Estimated by a model fitted to DFT

crystal  functional  remark  ideal work of separation [J m-2]
NiAl (110) deposited on ZrN (001) (rock salt type)  ML-predicted r²SCAN+rVV10  this method has passed no lab check, and failed one on pairs that react  2.4
Pnnm Zr2Se (110)/P6_3mc CdS (11-20)  ML-predicted r²SCAN+rVV10  this method failed a lab check: work of separation  2.2
Pm-3m MgAg (100)/R-3c Ni3C (10-14)  ML-predicted r²SCAN+rVV10  -  3.1
Fm-3m TiC (100)/Pnma NdRhO3 (011)  ML-predicted r²SCAN+rVV10  this method failed a lab check: work of separation  2.5
Pm-3m LaPb3 (111)/Im-3m Fe (111)  ML-predicted r²SCAN+rVV10  -  2.3
Pnma IrSi (011)/I4/mcm Hf2Si (101)  ML-predicted r²SCAN+rVV10  -  3.5
R-3m NaYS2 (0001)/P-3m1 Li2CeP2 (0001)  ML-predicted r²SCAN+rVV10  -  0.8
Pmn21 Ag3AsS4(010) on F-43m AlP(111)B  ML-predicted r²SCAN+rVV10  -  1.6
Im-3m Na (110)/Fd-3m Ge (100)  ML-predicted r²SCAN+rVV10  this method failed a lab check: work of separation  1.7
Pnma SrNbO3 (100)/Pnma SrZrO3 (001)  ML-predicted r²SCAN+rVV10  this method failed a lab check: work of separation  2.9
P-3m1 Pr2O3 (0001)/R-3m YOF (0001)  ML-predicted r²SCAN+rVV10  -  1.4
Im-3m Ta (110)/Fddd TiSi2 (111)  ML-predicted r²SCAN+rVV10  -  3.9
P-62m CaAgP(10-10) on I4/mcm TlInSe2(100)  ML-predicted r²SCAN+rVV10  -  1
Pm-3m TlBr (110)/F-43m YNiBi (110)  ML-predicted r²SCAN+rVV10  -  1
Im-3m Mo (110)/I4/mmm Pa (110)  ML-predicted r²SCAN+rVV10  -  4.2
Pm-3m Ti3AlN (110)/P4_2/ncm AuI (001)  ML-predicted r²SCAN+rVV10  this method failed a lab check: work of separation  2.1
Pnma PtGe (001)/Pm-3m TbZn (110)  ML-predicted r²SCAN+rVV10  -  2.7
P3_221 SiO2 (10-10)/Pm-3m TlBr (110)  ML-predicted r²SCAN+rVV10  -  1.5
Pm-3m FeRh (110)/Cc Cu2SiS3 (010)  ML-predicted r²SCAN+rVV10  this method failed a lab check: work of separation  2.1
P-42_1c Pd4Se (001)/Pm-3n V3Sb (100)  ML-predicted r²SCAN+rVV10  -  4.3
Pm-3m RbGeI3 (100)/F-43m CuI (100)  ML-predicted r²SCAN+rVV10  -  0.3
I4_1/amd Mo2N (001)/Imm2 SrSi6N8 (110)  ML-predicted r²SCAN+rVV10  this method failed a lab check: work of separation  2.9
Pm-3m HfRu (110)/P6_3/mmc Ta3AlC2 (0001)  ML-predicted r²SCAN+rVV10  -  4.7
P6_3/mmc Hf (10-10)/Pna2_1 MgSiN2 (010)  ML-predicted r²SCAN+rVV10  this method failed a lab check: work of separation  2.8